ML estimates for possibly hypothetical materials (not simulated directly)

With ML-r²SCAN+rVV10, we obtain for cubic LaSb (100) deposited on cubic K$_{2}$SnCl$_{6}$ (100), fit 2 (remark: this method failed a lab check) a work per unit area to separate the interface into two free surfaces of 0.20 J m⁻².